Approximate values: calculated results with some random noise added.

Question: For a vertical ScOBr/MoSe2 heterostructure of monolayers, what is the band offset CBM(top layer) − CBM(bottom layer) in approximate r²SCAN+rVV10 with HSE06 band edges? Answer: about 0.25 eV.
According to approximate r²SCAN, the migration energy barrier along the [0 0 1] direction for Mg interstitial migration in zircon-type hafnium(IV) silicate (doubly positive) equals 0.50 eV.
What does approximate HSE06+SOC give for the band offset CBM(second layer) − CBM(first layer) of In0.4375Ga0.5625As0.25P0.75/In0.375Ga0.625P (substrate: In0.5Al0.5P(001))? 0.24 eV.
Modelling InAs0.3125P0.6875/InP (substrate: InAs0.3125P0.6875(001)) with approximate HSE06+SOC, one finds that the band offset VBM(first layer) − VBM(second layer) is 0.24 eV.
Note that the approximate r²SCAN+rVV10 W_sep for hexagonal Nb2AlC(0001) with a NiAs-type RhTe(10-10) overlayer is about 3.35 J/m2.
Approximate PBE0 E(0/-) - E_VBM for the N-N pair (NO–NO) in tetragonal rutile tin(IV) oxide: about 3.0 eV.
